Machine-learning estimates, not calculations

With estimated r²SCAN+rVV10, we obtain for TiSi₂ (001) (Fddd) grown on NaCl-type TbN (100) (remark: this method failed a lab check: work of separation) an ideal work of separation of 1.97 J m⁻².
With estimated r²SCAN+rVV10, we obtain for tetragonal TiH₂ (112) grown on cubic SiGe (110) (remark: this method failed a lab check: work of separation) an ideal work of separation of 1.93 J m⁻².
With estimated r²SCAN+rVV10, we obtain for I4/mcm Nb5Si3(110) on I41md NbAs(001) an ideal work of separation of 5.06 J m⁻².
Calculations on Pnma ZrPtGe(001) on F-43m CdSe(110) with estimated r²SCAN+rVV10 (remark: this method failed a lab check: work of separation) yield an ideal work of separation of 1.33 J m⁻².
With estimated r²SCAN+rVV10, we obtain for cubic PtP₂ (100) grown on cubic CrN (100) an ideal work of separation of 1.43 J m⁻².
With estimated r²SCAN+rVV10, we obtain for tetragonal Pb₂ZrTiO₆ (110) [perovskite (100)] grown on tetragonal RbN₃ (112) an ideal work of separation of 0.81 J m⁻².
With estimated r²SCAN+rVV10, we obtain for orthorhombic Cu₂GeTe₃ (121) grown on hexagonal NbAu₂ (101̄0) an ideal work of separation of 2.86 J m⁻².
With estimated r²SCAN+rVV10, we obtain for tetragonal Sn (110) grown on tetragonal Sr₂ZnN₂ (110) (remark: this method failed a lab check: work of separation) an ideal work of separation of 0.84 J m⁻².
With estimated r²SCAN+rVV10, we obtain for tetragonal SnO (001) grown on rhombohedral NaHoS₂ (101̄1) an ideal work of separation of 0.3 J m⁻².
With estimated r²SCAN+rVV10, we obtain for cubic LaTe (100) grown on cubic Ag₂MoO₄ (110) (remark: this method failed a lab check: work of separation) an ideal work of separation of 1.98 J m⁻².
Calculations on orthorhombic BiTi₈O₇ (010) grown on rhombohedral RbLaS₂ (0001) with estimated r²SCAN+rVV10 (remark: this method failed a lab check: work of separation) yield an ideal work of separation of 0.47 J m⁻².
Calculations on Cmcm CaTi2O4(001) on P63/mmc Nb2AlC(0001) with estimated r²SCAN+rVV10 yield an ideal work of separation of 2.63 J m⁻².
Calculations on hexagonal BaAg₅ (101̄0) grown on orthorhombic PdSi (011) with estimated r²SCAN+rVV10 yield an ideal work of separation of 2.09 J m⁻².
With estimated r²SCAN+rVV10, we obtain for body-centered cubic W (111) grown on tetragonal CuAl₂ (101) an ideal work of separation of 4.25 J m⁻².
With estimated r²SCAN+rVV10, we obtain for rhombohedral Pt₂Te₃ (0001) grown on orthorhombic Cs₂S₃ (110) (remark: this method failed a lab check: work of separation) an ideal work of separation of 0.24 J m⁻².
With estimated r²SCAN+rVV10, we obtain for hexagonal perovskite Ba₅Nb₄O₁₅ (0001) grown on hexagonal K₃P (101̄0) an ideal work of separation of 0.98 J m⁻².
Calculations on orthorhombic Ti₆Ge₅ (011) grown on tetragonal NbP (101) with estimated r²SCAN+rVV10 yield an ideal work of separation of 3.55 J m⁻².
With estimated r²SCAN+rVV10, we obtain for ζ-Fe2N-type W₂C (101) grown on trigonal MgCl₂ (0001) (remark: this method failed a lab check: work of separation) an ideal work of separation of 0.44 J m⁻².
With estimated r²SCAN+rVV10, we obtain for hexagonal Hf₂S (0001) grown on cubic NdB₆ (111) an ideal work of separation of 3.38 J m⁻².
With estimated r²SCAN+rVV10, we obtain for a film of Nb (110) on B-terminated aluminium diboride-type NbB₂ (0001) (remark: this method has passed no lab check, and failed one on pairs that react) an ideal work of separation of 6.19 J m⁻².
With estimated r²SCAN+rVV10, we obtain for tetragonal Pt₂Si (112) grown on β-Li₃Sb (110) (remark: this method failed a lab check: work of separation) an ideal work of separation of 1.85 J m⁻².
Calculations on Sr(111) on LaPO4(001) (monazite structure) with estimated r²SCAN+rVV10 (remark: this method failed a lab check: a work of adhesion's change between two substrates) yield an ideal work of separation of 0.88 J m⁻².
Calculations on L12 ThRh₃ (111) grown on cubic CoAl (100) with estimated r²SCAN+rVV10 yield an ideal work of separation of 4.37 J m⁻².
With estimated r²SCAN+rVV10, we obtain for bcc Cr (111) grown on rutile-type CoF₂ (101) (remark: this method failed a lab check: work of separation) an ideal work of separation of 1.62 J m⁻².
Calculations on cubic ZrC (100) grown on cubic TaN (100) with estimated r²SCAN+rVV10 yield an ideal work of separation of 1.93 J m⁻².
Calculations on a film of Rh (001) on Ti-terminated orthorhombic perovskite-type CaTiO₃ (010) with estimated r²SCAN+rVV10 (remark: this method failed a lab check: a work of adhesion's change between two substrates) yield an ideal work of separation of 1.92 J m⁻².
With estimated r²SCAN+rVV10, we obtain for cubic FeRh (110) grown on chalcopyrite CuInTe₂ (001) (remark: this method failed a lab check: work of separation) an ideal work of separation of 1.78 J m⁻².
Calculations on P63/mmc Ti(0001) on P-3c1 Mg4Ta2O9(0001) with estimated r²SCAN+rVV10 (remark: this method failed a lab check: work of separation) yield an ideal work of separation of 2.26 J m⁻².
Calculations on CaF2-type NiSi₂ (111) grown on cubic MgSe₂ (100) with estimated r²SCAN+rVV10 (remark: this method failed a lab check: work of separation) yield an ideal work of separation of 0.67 J m⁻².
With estimated r²SCAN+rVV10, we obtain for orthorhombic WP₂ (010) grown on rhombohedral Ga₂O₃ (101̄1) (remark: this method failed a lab check: work of separation) an ideal work of separation of 1.45 J m⁻².
Calculations on cubic PrH₂ (111) grown on rutile-type RuO₂ (110) with estimated r²SCAN+rVV10 yield an ideal work of separation of 3.61 J m⁻².
With estimated r²SCAN+rVV10, we obtain for P-6m2 TaN(10-11) on Pm-3m LaPb3(110) an ideal work of separation of 2.28 J m⁻².